Within ML-r2SCAN with spin–orbit coupling, Sr2Sn3N8 (C2/m, monoclinic) is found to have a spin splitting of the valence band of 0.00 meV.
Sc4In3Au3C3S19 (P-1) was studied in ML-r2SCAN with spin–orbit coupling, where its spin splitting of the valence band equals 0.00 meV.
Within ML-r2SCAN with spin–orbit coupling, V2Fe3Ge2 (R3m, rhombohedral) is found to have a spin splitting of the valence band of 0.21 meV.
Within ML-r2SCAN with spin–orbit coupling, CaLaAgSe2S (Cmcm, orthorhombic) is found to have a spin splitting of the valence band of 0.00 meV.
Within ML-r2SCAN with spin–orbit coupling, ScAsO3 (P2_1/m, monoclinic) is found to have a spin splitting of the valence band of 0.00 meV.
YGa3N4 (P3m1) was studied in ML-r2SCAN with spin–orbit coupling, where its spin splitting of the valence band equals 0.00 meV.
Within ML-r2SCAN with spin–orbit coupling, SrZnO2 (R3m, rhombohedral) is found to have a spin splitting of the valence band of 0.00 meV.
Within ML-r2SCAN with spin–orbit coupling, Sr10AlTi8NbZr10O50 (P-1, triclinic) is found to have a spin splitting of the valence band of 0.00 meV.
Cs2GeCl5F (I4mm, tetragonal) was studied in ML-r2SCAN with spin–orbit coupling, where its spin splitting of the valence band equals 0.01 meV.
C20H20N4O18Tb2 (P-1) was studied in ML-r2SCAN with spin–orbit coupling, where its spin splitting of the valence band equals 0.00 meV.
Within ML-r2SCAN with spin–orbit coupling, Rb3TmBi2O6 (P-3m1, trigonal) is found to have a spin splitting of the valence band of 0.00 meV.
Within ML-r2SCAN with spin–orbit coupling, PbHSe (P2_1/c, monoclinic) is found to have a spin splitting of the valence band of 0.00 meV.
Within ML-r2SCAN with spin–orbit coupling, CsBaLaTe3 (Cmcm, orthorhombic) is found to have a spin splitting of the valence band of 0.00 meV.
Within ML-r2SCAN with spin–orbit coupling, AgAuCl4 (C2/c, monoclinic) is found to have a spin splitting of the valence band of 0.00 meV.
Within ML-r2SCAN with spin–orbit coupling, Na2PbCdCl6 (R3, rhombohedral) is found to have a spin splitting of the valence band of 4.09 meV.
Within ML-r2SCAN with spin–orbit coupling, Na2Sr2ScTlO6 (P2_1/m, monoclinic) is found to have a spin splitting of the valence band of 0.00 meV.